Sr3Mg3Te2O12(110) surface in Ia-3d, from the bulk band edges | ML-DFT (r2SCAN) | E_vac − E_VBM: 6.11 eV
AuInTe2(102) surface in Pccm, from the bulk band edges | ML-hybrid DFT (HSE06) | E_vac − E_VBM: 5.55 eV